Estimates for ideal, clean interfaces

fcc silver (100)/tetragonal Ir3Si (001) interface / ML-r2SCAN+rVV10 / work of interfacial separation: 3.05 J/m^2
platinum (001)/β-YF3-structured yttrium fluoride (001) interface / ML-r2SCAN+rVV10 (remark: this method failed a lab check: a work of adhesion's change between two substrates) / work of separation (WoS): 0.69 J/m^2
cubic potassium zinc fluoride (110)/cubic lanthanum oxide (110) interface / ML-r2SCAN+rVV10 / work of interfacial separation: 0.85 J/m^2
rhombohedral KErTe2 (10-14)/cubic ScNiBi (110) interface / ML-r2SCAN+rVV10 / work of interfacial separation: 0.99 J/m^2